Au27Cu11La21Zr41 glass
functional: ML-DFT-r2SCAN
remark: a learned potential made the glass; the modulus is about 15% above a fully relaxed glass's
Young's modulus E: 53 GPa

amorphous Fe21Se79
functional: ML-r2SCAN+rVV10
remark: a learned potential made the glass
Young's modulus E: 18 GPa

amorphous Zr77Al19Nb4 oxide
functional: ML-r2SCAN+rVV10
remark: a learned potential made the glass
Young's modulus E: 140 GPa

amorphous As13Ge41S25Se21
functional: ML-r2SCAN+rVV10
remark: a learned potential made the glass
Young's modulus E: 31 GPa

amorphous Cr35Al33Ti27B5 oxide
functional: ML-r2SCAN+rVV10
remark: a learned potential made the glass
Young's modulus E: 88 GPa

amorphous SiBZrOxNy (Si:B:Zr = 90:5:5, O:N = 26:74)
functional: ML-r2SCAN+rVV10
remark: a learned potential made the glass
Young's modulus E: 203 GPa

amorphous P0.96Zr0.04O2.48
functional: ML-r2SCAN+rVV10
remark: a learned potential made the glass
Young's modulus E: 58 GPa

amorphous Ge37S44Te19
functional: ML-r2SCAN+rVV10
remark: a learned potential made the glass
Young's modulus E: 22 GPa

amorphous SiBSrOxNy (Si:B:Sr = 72:17:11, O:N = 63:37)
functional: ML-r2SCAN+rVV10
remark: a learned potential made the glass
Young's modulus E: 98 GPa

amorphous Ag58Se4Si22Ti16
functional: ML-r2SCAN+rVV10
remark: a learned potential made the glass
Young's modulus E: 72 GPa

amorphous B0.49P0.3Zr0.21O1.905
functional: ML-r2SCAN+rVV10
remark: a learned potential made the glass
Young's modulus E: 55 GPa

amorphous Si0.68W0.32O2.32
functional: ML-r2SCAN+rVV10
remark: a learned potential made the glass
Young's modulus E: 48 GPa

amorphous Hf0.65Ta0.24Ti0.06Si0.05O2.12
functional: ML-r2SCAN+rVV10
remark: a learned potential made the glass
Young's modulus E: 129 GPa

amorphous As18Ge15Se33Te34
functional: ML-r2SCAN+rVV10
remark: a learned potential made the glass
Young's modulus E: 17 GPa

amorphous Si0.4C0.39B0.21 (density 2.629 g/cm³)
functional: ML-r2SCAN+rVV10
remark: a learned potential made the glass
Young's modulus E: 256 GPa

amorphous Ge26In35Se39
functional: ML-r2SCAN+rVV10
remark: a learned potential made the glass
Young's modulus E: 39 GPa

amorphous Al0.48La0.31W0.15B0.06O1.725
functional: ML-r2SCAN+rVV10
remark: a learned potential made the glass
Young's modulus E: 84 GPa

B13Fe85Y2 glass
functional: ML-DFT-r2SCAN
remark: a learned potential made the glass; the modulus is about 15% above a fully relaxed glass's
Young's modulus E: 151 GPa

amorphous SiAlTaOxNy (Si:Al:Ta = 64:30:6, O:N = 59:41)
functional: ML-r2SCAN+rVV10
remark: a learned potential made the glass
Young's modulus E: 155 GPa

amorphous Ga0.42Sn0.36P0.22O1.9
functional: ML-r2SCAN+rVV10
remark: a learned potential made the glass
Young's modulus E: 96 GPa

amorphous Zn69N31 at 2.422 g/cm³
functional: ML-r2SCAN+rVV10
remark: a learned potential made the glass
Young's modulus E: 114 GPa

amorphous B0.4Al0.37Sr0.23O1.385
functional: ML-r2SCAN+rVV10
remark: a learned potential made the glass
Young's modulus E: 62 GPa

amorphous B54Ti46 oxide
functional: ML-r2SCAN+rVV10
remark: a learned potential made the glass
Young's modulus E: 70 GPa

amorphous SiAlOxNy (Si:Al = 88:12, O:N = 50:50)
functional: ML-r2SCAN+rVV10
remark: a learned potential made the glass
Young's modulus E: 168 GPa